Surrogate-model predictions

cubic magnesium monoxide (MgO) (Fm-3m), Hf_Mg-Ga_Mg associate | ML-predicted DFT-HSE06 | binding energy (Ga_Mg⁻¹ + Hf_Mg⁺¹ ⇌ (Ga_Mg-Hf_Mg)⁰, energy cost of separating the pair) 0.99 eV
wurtzite gallium mononitride, Y_Ga-P_N associate | estimated DFT-HSE06 | binding energy (P_N⁺¹ + Y_Ga⁰ ⇌ (P_N-Y_Ga)⁺¹, energy cost of separating the pair) -0.18 eV
diamond cubic elemental silicon, Co_i-Cl_i associate | surrogate DFT-HSE06 (remark: shallow levels aren't counted) | (+2/+1) defect level above the top of the valence band 0.57 eV
alpha-quartz germanium(IV) oxide, S_O-Hf_Ge associate | ML-estimated DFT-HSE06 | binding energy (Hf_Ge⁰ + S_O⁰ ⇌ (Hf_Ge-S_O)⁰, energy cost of separating the pair) -0.24 eV
quartz (silicon(IV) oxide) (P3221), N_i-N_i associate | estimated DFT-HSE06 | binding energy (N_i⁰ + N_i⁰ ⇌ (N_i-N_i)⁰, energy cost of separating the pair) 2.9 eV
HfZrO4 (Pc), Ba on Hf's site next to La on Hf's site, an ordered alloy | ML-predicted DFT-HSE06 | binding energy (n-type limit, EF = Ec, energy cost of separating the pair) -0.17 eV
4H-carborundum, Ru_C-H_C associate | ML-predicted DFT-HSE06 | binding energy (H_C⁻¹ + Ru_C⁺¹ ⇌ (H_C-Ru_C)⁰, energy cost of separating the pair) 2.54 eV
rutile tin(IV) oxide (P42/mnm), Zr interstitial migration, q = +2 | ML-estimated DFT-HSE06 | migration barrier 1.71 eV
zinc-blende ZnTe, S_Te-Cl_Te associate | estimated DFT-HSE06 | binding energy (p-type limit, EF = Ev, energy cost of separating the pair) 0.18 eV
rhombohedral lanthanum aluminium oxide (R-3c), Y_La-P_Al associate | estimated DFT-HSE06 | binding energy (P_Al⁰ + Y_La⁰ ⇌ (P_Al-Y_La)⁰, energy cost of separating the pair) 0.1 eV
wurtzite zinc monoxide (P63mc), diffusion of O-site P via O vacancies, q = +1 | estimated DFT-r2SCAN | migration barrier 1.8 eV
germanium-I, Li_i-Cl_Ge associate | surrogate DFT-HSE06 (remark: shallow levels aren't counted) | (+1/0) defect level above the top of the valence band 0.39 eV
zircon-type ZrSiO4, Va_Si-Ag_Zr associate | estimated DFT-HSE06 (remark: shallow levels aren't counted) | (0/-1) defect level above the top of the valence band 0.79 eV
monoclinic hafnium(IV) oxide, N_i-Fe_Hf associate | surrogate DFT-HSE06 (remark: shallow levels aren't counted) | (-3/-5) defect level above the top of the valence band 4.24 eV
cubic diindium trioxide, Se_O-Sc_In associate | surrogate DFT-HSE06 (remark: shallow levels aren't counted) | (+2/0) defect level below the bottom of the conduction band 1.13 eV
zinc-blende boron nitride, Se_N-Ga_N associate | ML-predicted DFT-HSE06 | binding energy (Ga_N⁰ + Se_N⁺¹ ⇌ (Ga_N-Se_N)⁺¹, energy cost of separating the pair) 0.35 eV
beta-trisilicon tetranitride, Ti_Si-Ca_Si associate | surrogate DFT-HSE06 | binding energy (Ca_Si⁻² + Ti_Si⁰ ⇌ (Ca_Si-Ti_Si)⁻², energy cost of separating the pair) 0.29 eV
α-aluminum(III) oxide, Ni_i-C_i associate | ML-estimated DFT-HSE06 | binding energy (n-type limit, EF = Ec, energy cost of separating the pair) 1.1 eV
wurtzite beryllium monoxide (P63mc), Br interstitial migration, q = -1 | ML-estimated DFT-r2SCAN | migration barrier 1.88 eV
hexagonal lanthanum sesquioxide, Zn_La-Cl_O associate | surrogate DFT-HSE06 | binding energy (Cl_O⁺¹ + Zn_La⁺¹ ⇌ (Cl_O-Zn_La)⁺², energy cost of separating the pair) 1.35 eV
m-zirconium(IV) oxide, Va_O-Be_Zr associate | ML-predicted DFT-HSE06 | binding energy (Be_Zr⁻² + Va_O⁰ ⇌ (Be_Zr-Va_O)⁻², energy cost of separating the pair) 0.25 eV
zinc-blende GaAs (F-43m), C on Ga's site next to Ca on Ga's site | ML-DFT-HSE06 | binding energy (EF = Ev + Eg/2, energy cost of separating the pair) 0.75 eV
2H-moly disulfide, Ti_Mo-Sb_Mo associate | ML-predicted DFT-HSE06 (remark: shallow levels aren't counted) | (-2/-3) defect level above the top of the valence band 1.09 eV
fluorite ceric oxide, Cl_i-Ce_i associate | ML-estimated DFT-HSE06 (remark: shallow levels aren't counted) | (+3/+2) defect level above the top of the valence band 2.3 eV
hafnon (hafnium(IV) silicate), Ta_Hf-Si_Hf associate | surrogate DFT-HSE06 (remark: shallow levels aren't counted) | (+1/0) defect level above the top of the valence band 4.75 eV
zinc-blende ZnSe, Y_Zn-As_Se associate | ML-estimated DFT-HSE06 (remark: shallow levels aren't counted) | (+1/0) defect level below the bottom of the conduction band 2.28 eV
beta-gallium sesquioxide, Ga_i-C_i associate | estimated DFT-HSE06 (remark: shallow levels aren't counted) | (+5/+4) defect level above the top of the valence band 1.66 eV
monoclinic indium gallium zinc oxide (InGaZnO4) (P2/m), Hf_In-Ba_Ga associate, modeled as an ordered alloy | ML-predicted DFT-HSE06 | binding energy (Ba_Ga⁻¹ + Hf_In⁺¹ ⇌ (Ba_Ga-Hf_In)⁰, energy cost of separating the pair) 0.47 eV
GaP (F-43m), Mn migration by the interstitial mechanism, zinc-blende, charge +2 | ML-predicted DFT-r2SCAN | migration barrier 0.9 eV
zinc-blende cadmium(II) telluride (F-43m), W_Cd-Fe_Cd associate | ML-estimated DFT-HSE06 | binding energy (Fe_Cd⁰ + W_Cd⁺¹ ⇌ (Fe_Cd-W_Cd)⁺¹, energy cost of separating the pair) 0.13 eV
fluorite calcium difluoride, Va_F-Ag_Ca associate | surrogate DFT-HSE06 (remark: shallow levels aren't counted) | (-1/-2) defect level above the top of the valence band 8.52 eV
cubic diamond (carbon), Se_C-B_C associate | surrogate DFT-HSE06 | binding energy (n-type limit, EF = Ec, energy cost of separating the pair) 0.47 eV